{"compound": "ScIr₆Zn", "space_group": "P4/mmm, #123", "method": "ML-r2SCAN", "modulus of elasticity in tension [GPa]": 296}
{"compound": "Y₃NiIr₂Al₃", "space_group": "P-62m, #189", "method": "ML-r2SCAN", "modulus of elasticity in tension [GPa]": 110}